# Approximate values from a learned model for possibly hypothetical materials (not calculations)

rhombohedral YK4Sb3Te8 in #166
functional: ML-r2SCAN meta-GGA
remark: without LO-TO splitting
highest-frequency Γ mode without LO–TO splitting: 168 cm-1

rhombohedral Bi6O8Te in #148
functional: ML-r2SCAN meta-GGA
remark: without LO-TO splitting
highest-frequency Γ mode without LO–TO splitting: 586 cm-1

rhombohedral Co5CuO8 in #166
functional: ML-r2SCAN+U
remark: without LO-TO splitting
highest-frequency Γ mode without LO–TO splitting: 690 cm-1

hexagonal Al7Lu3As4O21 in #176
functional: ML-r2SCAN meta-GGA
remark: without LO-TO splitting
highest-frequency Γ mode without LO–TO splitting: 928 cm-1

orthorhombic Ta2Hf2O9 in #38
functional: ML-r2SCAN meta-GGA
remark: without LO-TO splitting
highest-frequency Γ mode without LO–TO splitting: 877 cm-1

rhombohedral CeH3Ru3Se6 in #160
functional: ML-r2SCAN+U
remark: without LO-TO splitting
highest-frequency Γ mode without LO–TO splitting: 1505 cm-1

GeV4Te4Se4 in F-43m
functional: ML-r2SCAN meta-GGA
remark: without LO-TO splitting
highest-frequency Γ mode without LO–TO splitting: 300 cm-1

rhombohedral ZnRa2TeO6 in #166
functional: ML-r2SCAN meta-GGA
remark: without LO-TO splitting
highest-frequency Γ mode without LO–TO splitting: 715 cm-1